ML-r2SCAN+rVV10 gives amorphous strontium-antimony-selenium (67 at.% Sr, 17 at.% Sb and 16 at.% Se) (remark: a learned potential made the glass) a gravimetric density of 3.97 g/cm3.